compound & symmetry & case & theory & remark & result \\
\hline
NbO$_{1.82}$N$_{0.45}$ deposited on Ga$_{2}$AsP & - & - & ML-r²SCAN with hybrid band edges & a learned potential made the glass; this method failed a lab check & CBO (Nb$_{1}$O$_{1.82}$N$_{0.45}$ minus Ga$_{2}$AsP) -0.11 eV \\
amorphous Zr38Mo35Hf27 oxide & - & - & ML-r²SCAN+rVV10 & a learned potential made the glass & formation energy per atom -3.13 eV per atom \\
Rb$_{8}$K$_{8}$PoAs$_{4}$Se & I$\bar{4}$2m & - & ML-r²SCAN+rVV10 & without LO-TO splitting & highest Γ-point phonon frequency 155 1/cm \\
MgO–Al$_{x}$Ga$_{1-x}$N (x = 0.1875) heterointerface grown on GaN(0001) & - & - & ML-HSE06 with spin–orbit coupling & this method failed a lab check & conduction band discontinuity ΔE$_{c}$ (positive if higher in Al$_{0.1875}$Ga$_{0.8125}$N) -0.84 eV \\
Ta(110)/litharge-type PbO(001) & - & - & ML-r²SCAN+rVV10 & this method failed a lab check & work of interfacial separation per unit area 1.00 J/m2 \\
In3Se2 & Fdd2 & - & ML-r²SCAN+rVV10 & - & bulk modulus 35.8 GPa \\
barium fluoride (BaF$_{2}$) & Fm$\bar{3}$m & Mg$_\text{i}$, in the growth that favours it most & ML-r²SCAN with HSE06 band edges & further charges may be stable & defect formation enthalpy with the Fermi energy at midgap -1.80 eV \\
KBeCrS3 & Cmcm & at 300 K & ML-r2SCAN meta-GGA & - & lattice thermal conductivity κ$_{l}$ in the absence of isotopic disorder 5.9 W/(m K) \\